# Surrogate-model predictions for materials that may not exist

A lithium interstitial defect in monoclinic Al<sub>2</sub>Ge<sub>4</sub>O<sub>11</sub> (Pc, no. 7) was studied in an ML model of the study of a defect (r2SCAN+rVV10, against HSE06's band edges) (remark: further charges may be stable), where its defect's formation energy in mid-gap, under the growth that favours it equals -0.28 eV.
Within ML-r2SCAN with HSE06 band edges, a lithium-on-calcium substitution in orthorhombic calcium molybdenum nitride Ca<sub>3</sub>MoN<sub>4</sub> (Pmn2<sub>1</sub>, no. 31) (optimal growth conditions for forming the defect) (remark: further charges may be stable) is found to have a formation energy with Fermi level in mid gap of 1.04 eV.
Within ML-r2SCAN with HSE06 band edges, a missing fluorine atom in monoclinic barium cobalt fluoride Ba<sub>2</sub>Co<sub>3</sub>F<sub>10</sub> (C2/m, no. 12) (optimal growth conditions for forming the defect) (remark: further charges may be stable) is found to have a formation energy with Fermi level in mid gap of 1.14 eV.
A selenium-on-chlorine substitution in monoclinic francium potassium chloride FrK<sub>5</sub>Cl<sub>6</sub> (C2/m, no. 12) was studied in an ML model of the study of a defect (r2SCAN+rVV10, against HSE06's band edges) (remark: further charges may be stable), where its defect's formation energy in mid-gap, under the growth that favours it equals 1.25 eV.
A scandium interstitial defect in rhombohedral yttrium rhodium oxide Y<sub>3</sub>RhO<sub>6</sub> (R-3, no. 148) was studied in an ML model of the study of a defect (r2SCAN, against HSE06's band edges, with one trapped carrier's self-interaction removed) (remark: further charges may be stable), where its defect's formation energy in mid-gap, under the growth that favours it equals 4.67 eV.
A nitrogen-on-oxygen substitution in trigonal hafnium molybdate (HfMo<sub>2</sub>O<sub>8</sub>) (P-31c, no. 163) (optimal growth conditions for forming the defect) was studied in ML-r2SCAN+rVV10 with HSE06 band edges (remark: further charges may be stable), where its formation energy with Fermi level in mid gap equals 3.93 eV.
Within ML-r2SCAN with HSE06 band edges, Mg on Al's site in MgAl2O4 (P4122) (in the growth that favours it most) (remark: further charges may be stable) is found to have a formation energy with Fermi level in mid gap of -0.35 eV.
Within ML-r2SCAN+rVV10 with HSE06 band edges, a gallium-on-tin substitution in tetragonal ordered Mg<sub>0.5</sub>Hg<sub>0.5</sub>SnAs<sub>2</sub> (I-4, no. 82) (optimal growth conditions for forming the defect) (remark: further charges may be stable) is found to have a formation energy with Fermi level in mid gap of 0.68 eV.
Within ML-r2SCAN with HSE06 band edges, a sulfur-on-fluorine substitution in rhombohedral samarium oxyfluoride (SmOF) (R-3m, no. 166) (optimal growth conditions for forming the defect) (remark: further charges may be stable) is found to have a formation energy with Fermi level in mid gap of 2.35 eV.
A hydrogen interstitial defect in orthorhombic nickel dioxide (NiO<sub>2</sub>) (Pnnm, no. 58) was studied in an ML model of the study of a defect (r2SCAN, against HSE06's band edges) (remark: further charges may be stable), where its defect's formation energy in mid-gap, under the growth that favours it equals 0.57 eV.
Within an ML model of the study of a defect (r2SCAN+rVV10, against HSE06's band edges), a niobium-on-hafnium substitution in rhombohedral hafnium platinum oxide HfPtO<sub>3</sub> (R-3, no. 148) (remark: further charges may be stable) is found to have a defect's formation energy in mid-gap, under the growth that favours it of 1.67 eV.
Within ML-r2SCAN with HSE06 band edges, a native oxygen interstitial in monoclinic Se<sub>16</sub>O<sub>31</sub> (C2, no. 5) (optimal growth conditions for forming the defect) (remark: further charges may be stable) is found to have a formation energy with Fermi level in mid gap of 0.79 eV.
Within ML-r2SCAN+rVV10 with HSE06 band edges, a hydrogen interstitial defect in orthorhombic barium yttrium silver selenide BaYAgSe<sub>3</sub> (Cmcm, no. 63) (optimal growth conditions for forming the defect) (remark: further charges may be stable) is found to have a formation energy with Fermi level in mid gap of 1.98 eV.
Gallium on the silver site in tetragonal silver gallium selenide AgGa<sub>5</sub>Se<sub>8</sub> (P-42m, no. 111) (optimal growth conditions for forming the defect) was studied in ML-r2SCAN+rVV10 with HSE06 band edges (remark: further charges may be stable), where its formation energy with Fermi level in mid gap equals 0.23 eV.
Tm on Bi's site in SrBi2Ta2O9 (Cmc21) was studied in an ML model of the study of a defect (r2SCAN, against HSE06's band edges) (remark: further charges may be stable), where its defect's formation energy in mid-gap, under the growth that favours it equals 0.77 eV.
Ca on Ag's site in BaAgTeF (P4/nmm) (in the growth that favours it most) was studied in ML-r2SCAN+rVV10 with HSE06 band edges (remark: further charges may be stable), where its formation energy with Fermi level in mid gap equals 2.27 eV.